About these data: all values are estimated by a machine-learned model of the named method and are neither calculated nor measured. Some random noise has been added.

Surrogate HSE06 predicts the pair dissociation energy (energy needed to split the neutral pair into isolated neutral defects) for a pair of adjacent defects in SiGe comprising a single Ni atom replacing Si and Na at an interstitial site to be 1.37 eV.
For Nb at an interstitial site and Br occupying one Ge site side by side in SiGe (F-43m), the surrogate HSE06 defect binding energy (pair and separate parts all uncharged, positive means bound) is 2.1 eV.
At the surrogate HSE06 level, the neutral-interstitial binding energy for one Zr atom in an interstitial position attached to a vacant site bordered by three Se in substitutional positions in Si is 2.0 eV.
The predicted defect-pair binding energy for Mn on a host lattice site directly beside an extra Ru atom between lattice sites in silicon (remark: all defects neutral), using surrogate HSE06, is 1.7 eV.
Our surrogate HSE06 estimate of the incremental interstitial binding energy for the C interstitial bound to a vacancy with one As on neighbouring lattice sites in Si (Fd-3m) (remark: all defects neutral) is about 4.7 eV.
What does surrogate HSE06 give for the attachment energy (one extra neutral interstitial joining a neutral cluster, positive if bound) of a cluster of three Se substituted next to a vacancy in Ge (Fd-3m) after capturing one Zn atom in an interstitial position? 2.5 eV.
